Calculated results with some random noise added

formula; space group; case; theory; remark; result
argutite (germanium dioxide); -; vacancy-hydrogen pair (v(O)–H(i)); approximate HSE06; the atom fills the vacancy; binding energy (positive means attraction) for neutral defects 1.19 eV
silicon-I; -; antimony-nickel pair (Sb(Si)–Ni(i)); approximate HSE06; -; binding energy (positive means attraction) for neutral defects 0.17 eV
alpha-quartz SiO2; P3221; B on Si's site next to interstitial Cu; approximate HSE06; "the host may rearrange around B_Si–Cu_i(-2); the host may rearrange around Cu_i(-1)"; binding energy (positive means attraction) for B(Si)^{-} + Cu(i)^{-} ⇌ (B(Si)-Cu(i))^{2-} -0.37 eV
bixbyite yttrium oxide; -; hafnium-zirconium pair (HfY–ZrY); approximate HSE06; -; charge-state transition level (-/0) under the CBM -0.19 eV
zincblende gallium phosphide; F-43m; magnesium-magnesium pair (MgGa–MgGa); approximate HSE06; -; charge-state transition level (2-/-) referenced to the VBM 0.28 eV
ZnSe; F-43m; Al migration by the interstitial mechanism, zinc-blende, charge +3; approximate r²SCAN; In r2SCAN a form with the displaced host atom further from the guest, or the host further rearranged, lies up to 0.2 eV below the lowest compact form; 3D migration barrier 1.27 eV
wurtzite aluminum nitride; -; boron-zirconium pair (BAl–ZrAl); approximate HSE06; -; charge-state transition level (0/+) referenced to the VBM 4.55 eV
zincblende SiGe; -; germanium–silicon divacancy (VGe–VSi), an ordered alloy; approximate HSE06; "v_Ge–v_Si(0) can rearrange into a lower defect; v_Ge–v_Si can rearrange into a lower defect"; charge-state transition level (-/0) referenced to the VBM 0.26 eV
monoclinic hafnium oxide; -; indium-tantalum pair (InHf–TaHf); approximate HSE06; -; charge-state transition level (2-/-) referenced to the VBM 5.43 eV
alpha-gallium nitride; -; arsenic-fluorine pair (AsN–FN); approximate HSE06; -; binding energy (positive means attraction) for As(N)^{0} + F(N)^{0} ⇌ (As(N)-F(N))^{0} 1.07 eV
4H-silicon carbide; P63mc; nitrogen-sulfur pair (NC–SC); approximate HSE06; -; binding energy (positive means attraction) for N(C)^{+} + S(C)^{+} ⇌ (N(C)-S(C))^{2+} -1.04 eV
monoclinic ZrO2; P21/c; Al on Zr's site next to interstitial H; approximate HSE06; -; binding energy (positive means attraction) for Al(Zr)^{0} + H(i)^{+} ⇌ (Al(Zr)-H(i))^{+} -0.06 eV
β-gallium oxide; -; chlorine-chlorine pair (ClO–ClO); approximate HSE06; -; binding energy (positive means attraction) for E_F at midgap -0.45 eV
HfSiO4; I41/amd; Ti on Hf's site next to a vacancy of Si; approximate HSE06; "Ti_Hf–v_Si(-4) may not be converged; Ti_Hf–v_Si can rearrange into a lower defect; v_Si(-4) may not be converged; v_Si can rearrange into a lower defect"; binding energy (positive means attraction) for Ti(Hf)^{0} + v(Si)^{4-} ⇌ (Ti(Hf)-v(Si))^{4-} 1.27 eV
corundum (alumina); -; magnesium-vacancy pair (MgAl–VO); approximate HSE06; -; binding energy (positive means attraction) for neutral defects 4.36 eV
AlAs (aluminum arsenide); F-43m; diffusion of the Hf(Al)-v(Al) complex, zinc-blende, -2 charge state; approximate HSE06; -; 3D migration barrier 1.62 eV
TaC (tantalum carbide); Fm-3m; diffusion of the Pd(Ta)-v(Ta) complex, rock-salt; approximate r²SCAN; The lowest form has the vacancy as far from the guest as the definition allows, so they may repel, and be kept together only by the definition; 3D migration barrier 4.09 eV
zircon-type ZrSiO4; -; aluminum-yttrium pair (AlSi–YZr); approximate HSE06; -; charge-state transition level (2-/-) referenced to the VBM 1.31 eV
rhombohedral lanthanum aluminate; -; strontium-vacancy pair (SrLa–VO); approximate HSE06; -; binding energy (positive means attraction) for Sr(La)^{-} + v(O)^{0} ⇌ (Sr(La)-v(O))^{-} -0.2 eV
zincblende zinc telluride; -; phosphorus-vacancy pair (PTe–VZn); approximate HSE06; P_Te–v_Zn can rearrange into a lower defect; binding energy (positive means attraction) for P(Te)^{-} + v(Zn)^{0} ⇌ (P(Te)-v(Zn))^{-} 0.44 eV
HfZrO4 (HZO); Pc; silicon-oxygen pair (Si(Hf)–O(i)), an ordered alloy; approximate HSE06; -; charge-state transition level (0/2+) referenced to the VBM 1.17 eV
InGaZnO4; P2/m; interstitial F next to interstitial H, an ordered alloy; approximate HSE06; F_i can rearrange into a lower defect; binding energy (positive means attraction) for F(i)^{-} + H(i)^{+} ⇌ (F(i)-H(i))^{0} 0.82 eV
Sc2O3 (scandium oxide); Ia-3; diffusion of the Y(Sc)-v(Sc) complex, bixbyite, -3 charge state; approximate HSE06; -; energy barrier for migration along [1 1 -1] 2.48 eV
c-boron nitride; -; beryllium-silicon pair (BeB–SiB); approximate HSE06; -; binding energy (positive means attraction) for neutral defects 6.72 eV